Predictions of a model fitted to DFT (not simulated directly)

ML-r2SCAN run on LaAu3Bi in Cmcm finished: ρ × λ (best axis) = 15.6 ×10⁻¹⁶ Ω m²
ML-r2SCAN run on Ca4Co2CuGa in R-3m finished: ρ × λ (best axis) = 23.2 ×10⁻¹⁶ Ω m²
ML-r2SCAN run on hafnium tin antimonide (Hf4SnSb) in P4/mcc, #124 finished: ρ × λ (best axis) = 12.6 ×10⁻¹⁶ Ω m²
ML-r²SCAN+rVV10 run on silver niobium fluoride (Ag2NbF8) in P3, #143 finished: ρ × λ (best axis) = 55.3 ×10⁻¹⁶ Ω m²
ML-r2SCAN run on intermetallic Sr3La8Al12Au3 in R-3m, #166 finished: ρ × λ (best axis) = 32.1 ×10⁻¹⁶ Ω m²
ML-r²SCAN+rVV10 run on Cu2GeSe3 in Imm2, #44 finished: ρ × λ (best axis) = 114 ×10⁻¹⁶ Ω m²
ML-r2SCAN run on GaCo4Si5Ni2C in R-3, #148 finished: ρ × λ (best axis) = 17.5 ×10⁻¹⁶ Ω m²
ML-r2SCAN run on intermetallic YMg2Pt2 in I4/mmm, #139 finished: ρ × λ (best axis) = 11.9 ×10⁻¹⁶ Ω m²